Estimates from a network trained on simulations for materials that may not exist.

Compound & Space group & Case & Theory & Remark & Result \\
\hline
Ti$_{0.81}$Hf$_{0.1}$Bi$_{0.09}$O$_{1.955}$ glass & - & - & ML-r²SCAN+rVV10 & a learned potential made the glass & energy of formation from the elements -3.2 eV atom⁻¹ \\
Ga1 Ni8 Sb2 & C2/m, no. 12 & (001)-oriented surface & ML-r2SCAN meta-GGA & - & work function Φ 4.6 eV \\
Ni1 Pr1 Ti5 & P4/mmm, no. 123 & (112)-oriented surface & ML-r2SCAN meta-GGA & - & work function Φ 3.5 eV \\
O6 W1 Zn3 & P2$_{1}$/c, no. 14 & - & ML-r²SCANh & - & ε$_{s}$ 39 \\
As2 Ni1 Rb2 & Cmcm, no. 63 & - & ML-r2SCAN meta-GGA & - & shear modulus 12 GPa \\
Ag4 Be5 Ge5 Li6 S20 & Ibam, no. 72 & neutral S vacancy (VS), S-rich & ML-r2SCAN meta-GGA & - & formation energy E$_{f}$ 1.5 eV \\
Pu1 Rb2 S6 U2 & C2/m, no. 12 & - & ML-r²SCAN+rVV10 & - & estimated band gap E$_{g}$ 0.0 eV \\
HfO$_{2}$(001) (baddeleyite type)/TiAl(101) interface & - & - & ML-r²SCAN+rVV10 & this method failed a lab check & work of interfacial separation per unit area 2.0 J/m^2 \\
Ti-terminated Mn5Si3-structured Ti$_{5}$Si$_{3}$(0001)/Ag(001) interface & - & - & ML-r²SCAN+rVV10 & this method failed a lab check & work of interfacial separation per unit area 2.4 J/m^2 \\
InAlAs$_{2}$(001)–ScSi interface & - & - & ML-r2SCAN meta-GGA & - & specific interfacial energy -0.1 J/m^2 \\
Ge & I4$_{1}$/amd, no. 141 & dilute limit of Bi doping & ML-r2SCAN meta-GGA & - & E$_{sol}$ relative to the pure solute element 1.2 eV \\
K1 S2 Tb1 & R$\bar{3}$m, no. 166 & F substitutional on S (FS) & ML-HSE06 hybrid DFT & further charges may be stable; 4f levels left out & acceptor level (1-/0) above E$_{v}$ 3.4 eV \\
B1 F6 Nb1 & C2/m, no. 12 & - & ML-r2SCAN meta-GGA & - & enthalpy of formation -3.1 eV atom⁻¹ \\
anti-bixbyite Be$_{3}$P$_{2}$ & - & at 300 K & ML-r²SCAN+rVV10 & - & lattice thermal conductivity κ$_{pure}$ of isotopically pure material 21 W/(m K) \\
LiCo3GeIr3 & R3m & (10-11) surface & ML-r2SCAN meta-GGA & - & specific surface energy 1.9 J/m^2 \\
FrH & Cmcm & - & ML-r²SCAN+rVV10 & - & enthalpy of formation -0.2 eV atom⁻¹ \\